# Learned estimates of DFT results for real and hypothetical materials (not simulated directly)

formula  method  density [g/cm³]
La–Ti–Sc–O–N glass (35.5 at.% La, 2.9 at.% Ti, 2.5 at.% Sc, 52.1 at.% O and 7.1 at.% N)  an ML model of a learned potential  5.62
Si–Sc–Al–O–N glass (23.5 at.% Si, 12.7 at.% Sc, 2.3 at.% Al, 45.5 at.% O and 16 at.% N)  an ML model of a learned potential  2.96
amorphous Se oxynitride with 14% N  an ML model of a learned potential  3.77
Si–Al–O–N glass (25.4 at.% Si, 13.7 at.% Al, 40.2 at.% O and 20.7 at.% N)  an ML model of a learned potential  2.72
SiAsS glass (atomic ratio Si:As:S = 8:38:54)  an ML model of a learned potential  2.79
amorphous Si59Ta28Al13 oxynitride with 7% N  an ML model of a learned potential  3.72
Si–Mg–Ti–O–N glass (33.5 at.% Si, 3.9 at.% Mg, 1.2 at.% Ti, 38.1 at.% O and 23.4 at.% N)  an ML model of a learned potential  2.66
amorphous Si47Y28Sr25 oxide  an ML model of a learned potential  3.78